Surrogate-model predictions

ML-r2SCAN+rVV10 predicts that monoclinic PbVO4Br in C2/m has a distance to the next conduction band of 0.2 eV.